Estimates from a network trained on simulations for possibly hypothetical materials (not calculations)

Q: What does ML-r²SCANh give for Mg2Si2As3P (No. 5) (remark: without LO-TO splitting)?
A: The highest optical phonon frequency at Γ is 445 cm^-1.

Q: What does ML-r2SCAN give for Zn2HfY3Ge2 (No. 156)?
A: The formation energy per atom is -0.62 eV atom⁻¹.

Task: estimate the ML-r2SCAN result for the (131) surface plane of Sc3B2 (No. 65).
Answer: surface energy γ 1.43 J/m^2

Q: What does ML-r2SCAN give for amorphous Ge–Se–S (19 at.% Ge, 76 at.% Se and 5 at.% S) (remark: a learned potential made the glass)?
A: The εs is 7.6.

Q: What does ML-r²SCAN with hybrid band edges give for amorphous Ge0.8Ba0.2O1.9 on GaN (remark: a learned potential made the glass; this method failed a lab check)?
A: The conduction band step from the semiconductor to the insulator is 1.13 eV.

Task: estimate the ML-r2SCAN result for HfY2O5 (No. 2).
Answer: formation energy per atom -3.84 eV atom⁻¹

Task: estimate the ML-r²SCAN+rVV10 result for the (10-1) surface of FrAgCu2Se2 (C2/m).
Answer: surface energy γ 0.29 J/m^2

Q: What does ML-r2SCAN give for the (0001) surface of SrMgAu2Zn2 (P-3m1)?
A: The vacuum work function is 2.13 eV.

Task: estimate the ML-r2SCAN result for amorphous Si0.47Mg0.43Ti0.1Ox (remark: a learned potential made the glass).
Answer: E_form -2.95 eV atom⁻¹

Q: What does ML-r2SCAN give for Sn2Au4MnSr (No. 166)?
A: The predicted electronic band gap is 0.00 eV.

Q: What does ML-r2SCAN give for Fr3CsBr4 (Cmmm)?
A: The effective mass (holes) is 3.03 m_e.

Q: What does ML-r2SCAN give for Pt14Cu9VMg21 (No. 2)?
A: The bare plasma frequency ωpl is 3.51 eV.

Task: estimate the ML-r²SCAN+rVV10 with HSE06 band edges result for Pt3Sn(111)/CaO(110) (rock salt type).
Answer: barrier height ΦBn 2.53 eV

Q: What does ML-HSE06 with spin-orbit coupling where it matters give for CaLiP (No. 62)?
A: The electron effective mass m* is 0.53 m_e.

Task: estimate the ML-r²SCAN+rVV10 result for the (111) surface plane of MgFr2GeTe4 (No. 15).
Answer: IP 4.19 eV

Task: estimate the ML-r2SCAN result for Ba3PbAl10O20 (C2/m).
Answer: low-frequency dielectric constant 10.6